# Approximate values from a learned model (not first-principles results)

formula; space group; case; functional; remark; result
Au3InO6; P2/m; -; ML-r2SCAN+U; -; formation energy from the elements -0.6 eV per atom
AsCaPSi(102) surface; I212121, orthorhombic; -; ML-r²SCAN; -; E_surf 0.7 J m⁻²
Li2Se3Sn; C2/m, monoclinic; -; ML-r²SCAN; -; shear modulus μ 25 GPa
Ca6TiO8; C2; -; ML-HSE; -; estimated E_gap 5.1 eV
Ba4Nb2O9; P321, trigonal; -; ML-HSE; -; formation energy from the elements -3.0 eV per atom
lanthanum oxybromide (LaOBr); P4/nmm, tetragonal; (001) surface plane; ML-r2SCAN+rVV10; -; E_vac − E_VBM 7.5 eV
C9H7N3OS; P-1, triclinic; -; ML-r2SCAN+rVV10; -; effective mass of electrons 6 m₀
MnO6PdSr2; R-3, rhombohedral; -; ML-r2SCAN+U and HSE06; -; total (electronic + ionic) dielectric constant 32
AsSeSi(010) surface; Pnna, orthorhombic; -; ML-r2SCAN+rVV10; -; E_vac − E_VBM 5.9 eV
C4H6O2N4; Cmcm, orthorhombic; -; ML-r2SCAN+rVV10; -; formation energy from the elements -0.4 eV per atom
C20H32Cl9Ga3P4; P1, triclinic; -; ML-HSE; -; estimated E_gap 5.3 eV
AlAuSe3(131) surface; Cm, monoclinic; from the bulk band edges; ML-r²SCAN; -; E_vac − E_VBM 5.7 eV
bismuth(0001)/zirconium monosilicide (210); -; -; ML-r2SCAN+rVV10; this method failed a lab check; interfacial cleavage energy 0.9 J m⁻²
As4S9Si2Sr2; P31, trigonal; -; ML-r2SCAN and r2SCAN+rVV10; -; total (electronic + ionic) dielectric constant 11
CMnTc3; P-42m, tetragonal; -; ML-r²SCAN; -; estimated E_gap 0.0 eV
Pd5In3 deposited on aluminum antimonide (110); -; -; ML-r2SCAN with HSE06 band edges; this method failed a lab check; n-type Schottky barrier 0.9 eV